Wherever a method is named below, the value is a machine-learned estimate of what it would give, not a calculation or measurement. Some random noise has been added.

For the neutral-state binding energy for the nearest-neighbour pair of a single Zr atom replacing Zn and the As-on-O substitution in ZnO (P63mc), the estimated HSE06 value is 1.49 eV.
In this work, the segregation energy (energy change on moving the dopant from inside the semiconductor to its most stable interface site) for a single Au interstitial at the interface of Si(110) with an overlayer of Ni3Ge (Cu3Au type) (remark: an idealized interface) at the estimated r2SCAN level is -2.69 eV.
If you need the relaxed interfacial work of separation for an overlayer of In(101) on HfO2(100) (polar orthorhombic hafnia structure) with 7.9 atoms/nm² of P at the buried interface (remark: not checked against measurements), estimated r2SCAN gives about 0.35 J/m2.
Estimated association energy (energy released on pairing, with all species neutral) for the N_O substitutional defect and Bi on the O sublattice in adjacent positions in the monoclinic ZrO2 lattice (estimated HSE06): 1.00 eV.
The estimated HSE06 functional places the interstitial detachment energy (cost of moving the added interstitial far from the cluster, all species neutral) for the Ru interstitial trapped by the ZnV complex in Si (Fd-3m) at 3.44 eV.
With exchange and correlation described by estimated r2SCAN, the minimum segregation energy (interface minus semiconductor interior, at the most favourable site) for substitutional Sn on the Si site sitting between the BaGe6 film and the Si(110) surface (remark: an idealized interface) is -0.48 eV.
For the Ga_Al substitutional defect paired with H on the O sublattice at nearest-neighbour distance in α-Al2O3, estimated HSE06 gives the neutral-pair binding energy as about 0.46 eV.
Estimated HSE06 | a pair of adjacent defects in In0.5Ga0.5As, with In and Ga in alternate (001) planes (the real alloy is mostly random) comprising the Sc interstitial and Cd occupying one Ga site | pair binding strength (energy by which the neutral pair lies below its separate neutral constituents) | 1.7 eV
Within the estimated r2SCAN+rVV10 approximation, the separation energy per unit area (after relaxation, impurity kept on the side that minimizes the energy) for the interface between Ti(0001) and fluorite-type CaF2(111) containing 1.2e15 atoms/cm² of C (remark: this method failed a lab check: a work of adhesion's change between two substrates) takes the value about 0.84 J/m2.
Q: What is the estimated HSE06 pair binding strength (energy by which the neutral pair lies below its separate neutral constituents) for Br occupying one Si site and one Co atom in place of a host Si atom in adjacent positions in the Si (Fd-3m) lattice? A: 1.97 eV.
The predicted binding energy (separated minus paired, all defects neutral) for the Ti interstitial as a nearest neighbour of an extra Ag atom between lattice sites in GaP, using estimated HSE06, is 0.7 eV.
We consider substitutional As on the Si site at the interface of Si(111) with an overlayer of Yb (remark: an idealized interface), for which the estimated r2SCAN solute segregation energy (energy with the dopant at its preferred interface site less that with it in the semiconductor) is -1.2 eV.
Property: pair dissociation energy (energy needed to split the neutral pair into isolated neutral defects); system: a defect pair in Ge with Al occupying one Ge site next to H occupying one Ge site; estimated HSE06 value: about 0.2 eV.
Applied to C at an interstitial site held at a dopant-vacancy complex of composition Ga4V in Si, estimated HSE06 gives the sequential binding energy (energy with which the preformed neutral cluster holds one further neutral interstitial) as about 4.0 eV.
Based on estimated HSE06, the pair stabilization energy (energy saved by combining two neutral defects into a neutral complex) for a defect pair in SiGe (F-43m) with one Hf atom in place of a host Ge atom next to one Al atom in place of a host Si atom is estimated at -0.1 eV.
Turning to In substituting for Si and the Sb_Ge substitutional defect on neighbouring sites in SiGe, the estimated HSE06 association energy (energy released on pairing, with all species neutral) amounts to about 1.76 eV.
